Figure 3. Structure of SnTeSe, whose ML-estimated band gap is 0.61 eV.
Figure 3. Structure of the Pt-Ni compound Pt₂Ni₇, whose ML-estimated melting point is 1500 K.
Figure 3. Structure of Al9Pd10W, whose ML-estimated hardness is 8 GPa.
Figure 3. Structure of Rb₅NdI₂Br₆, whose ML-estimated volume per atom is 41.3 Å³.
Figure 3. Structure of zirconium titanium oxide (Zr₃TiO), whose ML-estimated specific electrical resistance is 27 μΩ cm.
Figure 3. Structure of sodium iron sulfide (Na₃FeS₄), whose ML-estimated band gap is 1.23 eV.
Figure 3. Structure of Rb0.95Cs0.05GdSe2, whose ML-estimated band gap is 3.99 eV.
Figure 3. Structure of AlAuBr4, whose ML-estimated band gap is 3.66 eV.